Machine-learning estimates, not calculations

Within ML-predicted HSE06 hybrid DFT, the lanthanum-manganese pair (La_C–Mnᵢ) in C [Fd-3m] (remark: shallow levels aren't counted) is found to have a (2+/+) thermodynamic transition level above the valence band edge of 1.07 eV.
Li on Al's site next to Zn on Al's site in alpha-Al2O3 [R-3c] was studied in ML-estimated HSE06 hybrid DFT (remark: shallow levels aren't counted), where its (−/2−) thermodynamic transition level above the valence band edge equals 1.65 eV.
The arsenic-phosphorus pair (As_O–P_Si) in α-quartz O₂Si was studied in estimated HSE06 hybrid DFT (remark: shallow levels aren't counted), where its (2+/+) thermodynamic transition level above the valence band edge equals 1.38 eV.
The silver-germanium pair (Ag_Ga–Ge_Ga) in GaN was studied in ML-predicted HSE06 hybrid DFT (remark: shallow levels aren't counted), where its (+/0) thermodynamic transition level above the valence band edge equals 0.5 eV.
The fluorine-rhenium pair (F_O–Re_Zr) in monoclinic O₂Zr [P2₁/c] was studied in ML-HSE06 hybrid DFT (remark: shallow levels aren't counted), where its (−/2−) thermodynamic transition level above the valence band edge equals 5.21 eV.
The carbon-zirconium pair (C_Si–Zr_Si) in sinoite (N₂OSi₂) was studied in surrogate HSE06 hybrid DFT (remark: shallow levels aren't counted), where its (0/2−) thermodynamic transition level above the valence band edge equals 4.86 eV.
Within ML-estimated HSE06 hybrid DFT, the copper-potassium pair (Cuᵢ–Kᵢ) in Si (remark: shallow levels aren't counted) is found to have a (+/0) thermodynamic transition level above the valence band edge of 1 eV.
The hafnium-titanium pair (Hf_Be–Ti_Be) in wurtzite BeO [P6₃mc] was studied in estimated HSE06 hybrid DFT (remark: shallow levels aren't counted), where its (0/−) thermodynamic transition level above the valence band edge equals 8.26 eV.